Properties predicted by machine learning for possibly hypothetical materials (not simulated directly):

ML-HSE06 with spin–orbit coupling gives In0.75Al0.25As/In0.5Al0.5As0.875Sb0.125 on InAs(001) a predicted bandgap of the first layer of 0.7 eV.

ML-HSE06 with spin–orbit coupling predicts that the junction between Al$_{0.5}$In$_{0.5}$As and Cd$_{0.875}$Zn$_{0.125}$S, strained to Zn$_{0.25}$Cd$_{0.75}$Se (001) has a predicted bandgap of the first layer of 1.3 eV.